Estimates, from a fitted model

For each compound: ML-estimated electron affinity χ [eV]; ML-estimated Debye temperature [K]
Mg1.7Sn0.3N2, 2.01 658
SrTe2O5, 2.07 248
Ca2Te2Ga2Se3, 3.66 203
NaSn2N3, 3.42 440
Zn2N, 4.07 364
CsN2Sb, 1.90 201
strontium nitride, 1.62 292
BaCs2SnS4, 1.97 159
CdIn2H2BrN3, 4.17 248
TeSe2, 4.62 160
Cu2GeTeSe1.8O0.2, 4.36 227
SrNaP, 1.92 332
BaIn6S2Se10, 4.30 186
CsY2Ag3Se5, 2.90 200
BaNa6Ga2S7, 1.80 277
Zn0.67Sn1.33N2, 4.49 440
monoclinic LuH9InC3I3 (P21/c), 2.69 156
SnCu2GeTe4, 4.48 205
cubic Sn0.42TePb0.58 (Fm-3m), 4.28 181
In5I6Br9, 4.27 119
Ba3TiIrO7, 1.97 331
Li0.97Ag0.03F, -0.07 650
RbPd, 1.79 131
K3BAs2, 1.39 181